| formula | method | remark | conduction band offset (CBO, barrier for electrons) [eV] |
|---|---|---|---|
| BO0.91N0.39 gate dielectric on MoTe2 monolayer | ML-r²SCAN with hybrid band edges | a learned potential made the glass; this method failed a lab check | 2.7 |
| Sc0.7Zr0.3O1.65 gate dielectric on GaN | ML-r²SCAN with hybrid band edges | a learned potential made the glass; this method failed a lab check | 1.6 |
| Al0.9La0.1O1.5 gate dielectric on Ga2AsP | ML-r²SCAN with hybrid band edges | a learned potential made the glass; this method failed a lab check | 2.0 |
| amorphous Ge0.9Dy0.1O1.95 on GaN | ML-r²SCAN with hybrid band edges | a learned potential made the glass; this method failed a lab check; 4f levels left out | 1.0 |
| Be0.8Si0.2O1.2 gate dielectric on InP | ML-r²SCAN with hybrid band edges | a learned potential made the glass; this method failed a lab check | 4.0 |
| amorphous Sr0.8Si0.2O1.6 on monolayer WSe2 | ML-r²SCAN with hybrid band edges | a learned potential made the glass; this method failed a lab check | 3.0 |
| Hf2Au2O7 gate dielectric on Si | ML-r²SCAN with hybrid band edges | a learned potential made the glass; this method failed a lab check | 0.6 |
| SrTiO3 gate dielectric on GaN | ML-r²SCAN with hybrid band edges | a learned potential made the glass; this method failed a lab check | 1.7 |
| Ti0.6La0.4O1.1N0.47 gate dielectric on MoS2 monolayer | ML-r²SCAN with hybrid band edges | a learned potential made the glass; this method failed a lab check | 2.0 |
| Al0.9Hf0.1O1.55 gate dielectric on WS2 monolayer | ML-r²SCAN with hybrid band edges | a learned potential made the glass; this method failed a lab check | 1.9 |
| N2Ge2O7 gate dielectric on Ge | ML-r²SCAN with hybrid band edges | a learned potential made the glass; this method failed a lab check | 2.1 |
| Tb0.9Zr0.1O1.33N0.15 gate dielectric on GaN | ML-r²SCAN with hybrid band edges | a learned potential made the glass; this method failed a lab check; 4f levels left out | 1.3 |
| Be0.8Sr0.2O1.6N0.4 gate dielectric on GaN | ML-r²SCAN with hybrid band edges | a learned potential made the glass; this method failed a lab check | 2.1 |
| Ta0.7La0.3O1.6N0.4 gate dielectric on SiGe | ML-r²SCAN with hybrid band edges | a learned potential made the glass; this method failed a lab check | 1.1 |
| Zr0.6Dy0.4O1.54N0.17 gate dielectric on GaSb | ML-r²SCAN with hybrid band edges | a learned potential made the glass; this method failed a lab check; 4f levels left out | 1.8 |
| SnO2 gate dielectric on 4H-SiC | ML-r²SCAN with hybrid band edges | a learned potential made the glass; this method failed a lab check | -1.8 |